Machine-learning estimates for materials that may not exist (not simulated directly).

formula  space group  system  functional  remark  result
Y₂Hf₄TiTl₄Sb₂O₂₀  I222, No. 23  -  ML-r²SCAN  -  predicted band gap 2.6 eV
CeIr₂  Fd-3m, No. 227  (110)-oriented surface  ML-r²SCAN  -  surface formation energy 1.9 J/m²
Pd2Sb  P4/nmm  Pd and Sb on each other's sites, charge: 0  ML-r²SCAN  -  E_f (close antisite pair) 2.2 eV
AgZnScF₆  Pnnm, No. 58  -  ML-r²SCAN  -  hole effective mass 12 m0
ScSe(100) on Ca₂SiO₄(100)  -  -  ML-r2SCAN+rVV10 with HSE06 band edges  this method failed a lab check  φ_Bn 1.4 eV
LaZn₁₁TcNiRu₂  C2/m, No. 12  -  ML-GGA-PBEsol  -  shear elastic modulus 50 GPa
In0.625Ga0.375As0.9375Sb0.0625/In0.3125Ga0.6875As0.9375Sb0.0625 on In0.75Al0.25As(001)  -  -  ML-HSE06 + SOC  this method failed a lab check  conduction band discontinuity ΔE_c (positive if higher in In₀.₃₁₂₅Ga₀.₆₈₇₅As₀.₉₃₇₅Sb₀.₀₆₂₅) 0.1 eV
Ca₂HfPt₃Si₄  P-4m2, No. 115  -  ML-HSE  -  predicted band gap 0.0 eV
interface of AlₓGa₁₋ₓP (x = 0.75) with InₓAl₁₋ₓAs (x = 0.6875), coherently strained to (001)-oriented GaAs  -  -  ML-HSE06 + SOC  this method failed a lab check  conduction band discontinuity ΔE_c (positive if higher in In₀.₆₈₇₅Al₀.₃₁₂₅As) 0.0 eV
FeCoPt₂  P2₁, No. 4  (102)-oriented surface  ML-r²SCAN  -  vacuum work function 4.9 eV
Cd(0001) on an Al-terminated Ti₃AlC₂(0001) substrate  -  -  ML-r2SCAN+rVV10  this method failed a lab check  W_sep 1.4 J/m²
PrPd2In  Fm-3m  -  ML-r2SCAN+rVV10  4f levels left out  predicted band gap 0.0 eV
CuPtSi  P2₁/c, No. 14  -  ML-r²SCAN  -  E_f -0.4 eV/atom
Sr3GeO5  I4/mcm  -  ML-HSE06, on the structure from r2SCAN+rVV10  -  high-frequency dielectric constant (HSE06) 3.3
amorphous hafnium aluminum zirconium oxynitride (Al/(Hf+Al+Zr) = 0.28, Zr/(Hf+Al+Zr) = 0.05, N/(N+O) = 0.14)  -  -  ML-r2SCAN+rVV10  a learned potential made the glass  elastic modulus 158 GPa
amorphous Ti75Ba25 oxide  -  -  ML-r2SCAN+rVV10  a learned potential made the glass  density ρ 4.4 g/cm³
interface of PbSnₓTi₁₋ₓO₃ (x = 0.5) with KTaO₃, coherently strained to (001)-oriented La₀.₅Y₀.₅Ga₀.₅Sc₀.₅O₃  -  -  an ML model of a dielectric-dependent hybrid + SOC  this method failed a lab check  conduction band discontinuity ΔE_c (positive if higher in KTaO₃) -0.3 eV
LaSbO₄  P2₁/c, No. 14  tellurium substituting for antimony  ML-r2SCAN with HSE06 band edges  further charges may be stable  (+/0) CTL above the VBM 3.6 eV
Cu  -  dilute Sc impurity  ML-r²SCAN  -  heat of solution with respect to the pure elemental solute 0.0 eV
Zr₆Fe₂N  C2/m, No. 12  (101)-oriented surface  ML-r²SCAN  -  surface formation energy 1.8 J/m²
Y₁₀SnGe₃Pt₂  Pbam, No. 55  neutral missing platinum atom, platinum-rich environment  ML-r²SCAN  -  formation energy E_f 3.6 eV
amorphous Zr26N41Ta28H5 at 2.925 g/cm³  -  -  ML-r2SCAN+rVV10  a learned potential made the glass  elastic modulus 275 GPa
K(110) on a baddeleyite-type ZrO₂(111) substrate  -  -  ML-r2SCAN+rVV10 with HSE06 band edges  -  φ_Bn 0.3 eV
HfNi₉Sn₂  P4/mmm, No. 123  -  ML-r²SCAN  -  ħω_p 2.1 eV